| Formula | Space group | Functional | Highest plasma frequency [eV] |
|---|---|---|---|
| TmMo6Se8 | #148 | ML-r2SCAN | 1.87 |
| Ca4Ir3Bi | #166 | ML-r2SCAN | 4.16 |
| Hf2TiRh9 | #62 | ML-r2SCAN | 5.15 |
| Sr16Ga7GeRh8 | #1 | ML-r2SCAN | 1.79 |
| Sr2CoPdN | #123 | ML-r2SCAN | 1.61 |
| Sc2Ir4GaSb3 | #115 | ML-r2SCAN | 3.60 |
| TiFeIr6 | #123 | ML-r2SCAN | 4.99 |
| ThCo2Si2 | #139 | ML-r2SCAN | 5.27 |
| ordered CaMg0.5Zn0.5Rh2 | #119 | ML-r2SCAN+rVV10 | 4.54 |
| Zr5GaAl2 | #140 | ML-r2SCAN | 2.48 |
| Y8ZrTaRu4Pt6 | #123 | ML-r2SCAN | 4.29 |
| In4RhCu | #123 | ML-r2SCAN | 6.92 |